Calculated results with some random noise added

Formula	Symmetry	Case	Functional	Remark	Result
monoclinic ZrO2	-	Sc on the Zr sublattice in the first coordination shell of La substituting for Zr	approximate HSE06	the host may rearrange around La_Zr–Sc_Zr(+1); a lower state of La_Zr–Sc_Zr(+1) may be missing; the host may rearrange around La_Zr(+2); the host may rearrange around Sc_Zr(+1)	binding energy (Fermi level at the host's own trapped hole's level) 1.52 eV
monoclinic HfO2	-	In_Hf-Sc_Hf complex	approximate HSE06	the host may rearrange around In_Hf–Sc_Hf(+1)	(+1/0) level measured from the valence band maximum -0.01 eV
silicon	-	Ge_Si substitution paired with a H_i interstitial	approximate HSE06	-	binding energy (positive if they attract) (Ge_Si(0) + H_i(-1) → Ge_Si–H_i(-1)) 0.1 eV
theta-Al2O3	C2/m	H at an interstitial site next to an interstitial H atom	approximate HSE06	-	binding energy for H_i(-1) + H_i(-1) → H_i–H_i(-2) -0.23 eV
beta-Si3N4	P63/m	Ti in place of one Si atom beside substitutional Si on the N sublattice	approximate HSE06	-	reaction energy gain for Si_N(+1) + Ti_Si(0) → Si_N–Ti_Si(+1) -0.14 eV
bixbyite Sc2O3	-	interstitial Ca atoms carrying total charge +2	approximate r2SCAN	-	hopping barrier for long-range diffusion (in all three dimensions) 1.76 eV
β-Ga2O3	-	1NN complex of Si at a site normally held by Ga with interstitial O	approximate HSE06	-	binding energy for all-neutral constituents 0.58 eV
hexagonal GeO2	-	yttrium substituting for germanium	approximate HSE06	Y_Ge can rearrange into a lower defect	ε(0/-1) referenced to the valence band edge 2.24 eV
4H-SiC	-	H(i) carrying total charge +1	approximate HSE06	-	energy barrier for diffusion (excluding formation) (within the (0 0 1) plane) 0.65 eV
zinc-blende GaAs	F-43m	Ga monovacancy in the first coordination shell of the B_Ga substitutional defect	approximate HSE06	B_Ga–v_Ga can rearrange into a lower defect; v_Ga can rearrange into a lower defect	binding energy with pair and constituents neutral -0.1 eV
cubic diamond (C)	-	nearest-neighbor pair of a C interstitial and substitutional As on the C sublattice	approximate HSE06	-	transition level above valence band (0/-1) 4.49 eV
rhombohedral LaAlO3	-	Sb atom at an interstitial site with charge +1	approximate r2SCAN	r2SCAN's barrier changed by -0.58 eV from the smaller supercell to the larger, so it may not be converged in the cell's size; The lowest form's or the saddle's largest moves, in the smaller cell and then in HSE06, add up to over 0.8 Å, so HSE06's value is less sure	long-range migration barrier (in all three dimensions) 2.06 eV